Estimated by a model fitted to DFT

With ML-HSE, we obtain for a pair made of a copper interstitial and a lithium interstitial in diamond cubic silicon (space group Fd-3m) (remark: shallow levels aren't counted) a transition level above valence band (+2/+1) of 0.6 eV.
With surrogate HSE, we obtain for a pair made of a fluorine interstitial and a lithium interstitial in ferroelectric orthorhombic hafnium oxide a binding energy (positive if they attract) (between neutral defects) of 4.87 eV.